# Machine-learning estimates

We ran ML-r2SCAN on a (031)-oriented surface of orthorhombic Cs2Ga2As2O7 (Imm2) and found that its ionization potential (IP) is 4.36 eV.
When the (010) surface of Y2GeS5 (Imm2) is calculated with ML-r2SCAN, the ionization potential (IP) is 6.69 eV.
We ran ML-r2SCAN+U on a (100)-oriented surface of monoclinic copper niobium oxide CuNb2O6 (C2) and found that its ionization potential (IP) is 7.58 eV.
When a (110)-oriented surface of tetragonal gadolinium mercury sulfide Gd2HgS4 (I-42d) is calculated with ML-r2SCAN, the ionization potential (IP) is 6.19 eV.
When a (010)-oriented surface of monoclinic ZnGaInGeN4 (Pc) is calculated with ML-r2SCAN, the ionization potential (IP) is 5.44 eV.
When a (011)-oriented surface of orthorhombic Fr2SbH (Cmcm) is calculated with ML-r2SCAN, the ionization potential (IP) is 2.55 eV.
When a (01-12)-oriented surface of rhombohedral ZnSiF6 (R-3) is calculated with ML-r2SCAN, the ionization potential (IP) is 10.26 eV.
When a (001)-oriented surface of monoclinic bismuth uranium tungsten oxide BiUWO7 (P2_1) is calculated with ML-r2SCAN, the ionization potential (IP) is 5.72 eV.
When the (1-10) surface of ScGa3O6 (P-1) is calculated with ML-r2SCAN, the ionization potential (IP) is 7.13 eV.
We ran ML-r2SCAN on the (10-10) surface of KBaScWO6 (P63mc) and found that its ionization potential (IP) is 4.86 eV.
When a (110)-oriented surface of tetragonal lithium copper titanium sulfide Li2Cu2TiS4 (I-42m) is calculated with ML-r2SCAN, the ionization potential (IP) is 5.01 eV.
We ran ML-r2SCAN on the (001) surface of Ca3La2O6 (I4/mmm) and found that its ionization potential (IP) is 4.59 eV.